Predictions of a model fitted to DFT for real and hypothetical materials

When BaPb2(SO4)3 (Pbcn) is calculated with ML-HSE, the estimated Eg is 6.05 eV. We ran ML-r²SCAN on GeW18S35 (P3m1) and found that its elastic shear modulus is 33.4 GPa. When amorphous Ge6Se29Te65 is calculated with ML-r²SCAN+rVV10 (remark: a learned potential made the glass), the Young modulus is 17.8 GPa. We ran ML-r²SCAN+rVV10 with HSE06 band edges on a BeSiN2(100)/monoclinic In2O3(100) junction and found that its VBO (BeSiN2 relative to In2O3) is 1.12 eV. We ran ML-r²SCAN+rVV10 on SrNb4O6(001) on LaOBr(001) (remark: this method failed a lab check) and found that its interfacial work of separation is 0.47 J/m2. When the interface between AuCu3 and InAs(001) is calculated with ML-r²SCAN, the interfacial energy is 0.84 J/m2. We ran ML-r²SCAN+rVV10, with HSE06's ε∞ on Mg4NiTe5 (I-4) and found that its static dielectric constant is 7.9. We ran ML-r²SCAN+U on Ag3MnIn3O8 (R-3m) and found that its conduction-band effective mass is 0.64 m_0. When Mg5TeSeS3 (R-3m) is calculated with ML-HSEsol, the formation enthalpy is -1.42 eV/atom. We ran ML-r²SCAN+rVV10 on Fm-3m Au(100) on I4/mmm TiH2(101) (remark: this method failed a lab check) and found that its interfacial work of separation is 2.28 J/m2. When the (010) surface of MgMnZrS4 (Imma) (from the bulk band edges) is calculated with ML-HSE, the ionization potential is 6.12 eV. We ran ML-r²SCAN on SrIr2P2 (P3221) and found that its static dielectric constant is 46.5. When Ba2ScPt4Ga3 (P-4m2) is calculated with ML-r²SCAN, the estimated Eg is 0.00 eV. When NaCeAgS3 (P21/m) is calculated with ML-r²SCAN and r²SCAN+rVV10, the static dielectric constant is 16.7. When C20H20I2Te8 (P-1) is calculated with ML-r²SCAN+rVV10, the conduction-band effective mass is 1.57 m_0. When Cd on Hg's site in Cd3HgS4 (P-43m) (in the growth that favours it most) is calculated with ML-r²SCAN+rVV10 with HSE06 band edges (remark: further charges may be stable), the energy of defect formation with the Fermi level at the gap centre is -0.08 eV. When a LaMo gate electrode on a-Al2O3 is calculated with ML-r²SCAN (remark: a learned potential made the glass), the work of separation with slabs frozen at the interface geometry is 2.61 J/m2. When a (24-1)-oriented Sr8CuAg2 surface (Cm) is calculated with ML-r²SCAN, the workfunction is 2.61 eV. We ran ML-r²SCAN on K3Ac(PO4)2 (P21) and found that its hole effective mass mh* is 14.6 m_0. When YAsO4 (I41/a) (300 K) is calculated with ML-r²SCAN, the phonon thermal conductivity of the isotopically pure crystal is 11.2 W/mK. We ran ML-r²SCAN on the (110) surface of BaLaIn6 (Pmm2) and found that its workfunction is 3.46 eV. When Er2Ga6Fe7Co21 (Cmc21) is calculated with ML-r²SCAN, the bulk modulus is 167 GPa. When amorphous Se56Si29Te15 is calculated with an ML model of a learned potential, the specific mass is 3.38 g cm⁻³. When La7AgS5 (P3121) is calculated with ML-HSE, the estimated Eg is 0.00 eV. When ScP (P3) is calculated with ML-r²SCAN, the estimated Eg is 0.00 eV. When the interface between Mo3Ga and SiGe(110) is calculated with ML-r²SCAN with HSE06 band edges (remark: this method failed a lab check), the n-type Schottky barrier height is 0.61 eV. When GeC (R3m) is calculated with ML-r²SCAN+rVV10 (remark: without LO-TO splitting), the top zone-centre optical mode is 827 cm^-1. We ran ML-r²SCAN with HSE06 band edges on interstitial O in Si5O(VO4)6 (C2) (in the growth that favours it most) (remark: further charges may be stable) and found that its energy of defect formation with the Fermi level at the gap centre is 2.07 eV. When Ca3Ni6Si2 (Im-3m) is calculated with ML-r²SCAN+rVV10, the bulk modulus is 101 GPa. When a Sb2TeSe2(0001)/Si(111) junction is calculated with ML-r²SCAN+rVV10 with HSE06 band edges, the VBO (Sb2TeSe2 relative to Si) is 0.07 eV. We ran ML-r²SCAN on LiYMgAl2N4 (P2/m) and found that its clamped-ion permittivity ε∞ computed with the r2SCAN functional is 5.15. We ran ML-r²SCAN with HSE06 band edges on the interface between Y5Si3 and ZnS(001) (remark: this method failed a lab check) and found that its n-type Schottky barrier height is 0.77 eV.